{"formula": "Be5TiN4", "sg": "Pbcm", "xc": "ML-DFT-r2SCAN", "formation energy [eV per atom]": -1.20}